# Machine-learning estimates for known or invented materials (not first-principles results)

[ML-r2SCAN+rVV10] Cd(0001) bonded to MoO2(010) (remark: this method failed a lab check): work of separation = 0.62 J/m²
[ML-r2SCAN+rVV10] orthorhombic NbN2F5 (Imm2): energy of formation = -2.41 eV/atom
[an ML model of a dielectric-dependent hybrid + SOC] interface of β-Ga1.75In0.25O3 with β-In0.5Al0.5GaO3 on a (001) β-Al1.25In0.5Ga0.25O3 substrate (remark: this method failed a lab check): hole barrier from the first layer into the second = -0.21 eV
[ML-r2SCAN+rVV10 with HSE06 band edges] W(110) bonded to BaO(001): electron barrier = 0.45 eV